Machine-learning estimates, not calculations

rutile GeO2, first-neighbour pair formed by Br substituting for O and the W_Ge substitutional defect
functional: ML-estimated HSE06
binding energy (positive if they attract) (Br_O(+1) + W_Ge(+2) → Br_O–W_Ge(+3)): -0.84 eV

wurtzite AlN, single Se atom replacing N and one P atom in place of a host Al atom on neighbouring sites
functional: estimated HSE06
binding energy (positive if they attract) (P_Al(0) + Se_N(+1) → P_Al–Se_N(+1)): 1.2 eV